Estimated by a model fitted to DFT

Within ML-r2SCAN+rVV10, Im-3m Li(100) on P2/c ScTaO4(11-1) (remark: this method failed a lab check: work of separation) is found to have a work of separation of 1.17 J/m².

Within ML-r2SCAN+rVV10, Fm-3m Pt(110) on P4/mbm Nb3Si2(110) is found to have a work of separation of 6.09 J/m².

Within ML-r2SCAN+rVV10, YGe₃(010) (Cmcm) on a Nb₂Se(001) (C2/m) substrate is found to have a work of separation of 1.67 J/m².

Pna21 ZnCl2(010) on Fm-3m KCl(110) was studied in ML-r2SCAN+rVV10, where its work of separation equals 0.54 J/m².